Surrogate-model predictions

At the surrogate HSE06 level, Mg on Si's site next to Sn on Si's site in 3C-SiC [F-43m] (remark: shallow levels aren't counted) shows a +1/0 ionization level above the VBM of 0.14 eV.
At the estimated HSE06 level, a C_Hf substitution next to calcium at a hafnium site in HfO2 [Pca21] (remark: shallow levels aren't counted) shows a 0/-2 thermodynamic level (from VBM) of 1.65 eV.
According to estimated HSE06, Ca on the Al site next to In in place of one Al atom in alpha-Al2O3 [R-3c] (remark: shallow levels aren't counted) has a transition level above valence band (-1/-3) of 8 eV.
According to ML-HSE06, the first-neighbour pair formed by substitutional Ag on the Zr site and one O atom in an interstitial position in monoclinic ZrO2 (remark: shallow levels aren't counted) has a ε(0/-1) above the valence band maximum of 1.28 eV.
According to ML-predicted HSE06, the Si_Ga-Ta_Ga pair in beta-Ga2O3 (remark: shallow levels aren't counted) has a +2/+1 charge-state transition energy above the VBM of 3.55 eV.
According to ML-predicted HSE06, Ca at a Si site beside As in place of one Si atom in α-quartz SiO2 (remark: shallow levels aren't counted) has a ε(+2/+1) above the valence band maximum of 0.55 eV.